Surrogate-model predictions for possibly hypothetical materials (not calculations)

ML-DFT (r2SCAN) run on ReFe7Zn5Al3 (Immm) finished: plasma frequency ωp = 3.0 eV
ML-DFT (r2SCAN) run on SnAg4 (P-1) finished: plasma frequency ωp = 6.1 eV